Surrogate-model predictions

Crystal & Space group & Case & Functional & Remark & Result \\
\hline
SnO & - & diffusing Pt interstitials [+1], tetragonal & ML-HSE06 & - & migration barrier 0.81 eV \\
beta-Ga2O3 & C2/m & interstitial Ga atom with Ga at an interstitial site as its nearest neighbour & ML-HSE06 & - & binding energy, neutral complex from neutral partners 0.69 eV \\
diamond cubic Si & Fd-3m & Se at a site normally held by Si and a single Cr interstitial side by side & ML-estimated HSE06 & shallow levels aren't counted & location of ε(+2/+1) above the valence band edge 0.23 eV \\
zinc-blende GaAs & - & As on Ga's site next to Be on Ga's site & ML-HSE06 & shallow levels aren't counted & ε(0/-1) above the valence band maximum 1.09 eV \\
monoclinic HfO2 & - & interstitial Cr in charge state +1 & surrogate r2SCAN & - & rate-limiting migration barrier 2.94 eV \\
GaP & F-43m & Y_Ga–V_Ga pair in the -3 charge state, zinc-blende & ML-r2SCAN & - & long-range migration barrier 2.3 eV \\
YOF & R-3m & +1 state of diffusing Mn interstitials, rhombohedral & ML-estimated r2SCAN & - & migration barrier 1.91 eV \\
α-quartz SiO2 & - & nearest-neighbour pair of Al at a site normally held by Si and a single Si vacancy & surrogate HSE06 & - & neutral complex dissociation energy 1.82 eV \\
rhombohedral LaAlO3 & - & single Mn interstitial directly beside the I-on-O substitution & estimated HSE06 & shallow levels aren't counted & transition level above valence band (+7/+6) 0.01 eV \\
h-BN & - & indium on the boron site beside a B_N substitution & ML-HSE06 & - & binding energy when E_F lies at the conduction band's bottom 0.62 eV \\
tetragonal SrTiO3 & I4/mcm & first-neighbour pair formed by Hf at a site normally held by Ti and Fe on the Ti sublattice & ML-HSE06 & shallow levels aren't counted & charge transition level (+2/+1) below the conduction band minimum 2.96 eV \\
InGaZnO4 & P2/m & 1NN complex of one Ca atom in place of a host Zn atom with a single B atom replacing Ga, an ordered alloy & ML-HSE06 & - & binding energy of the pair in charge state +1 0.48 eV \\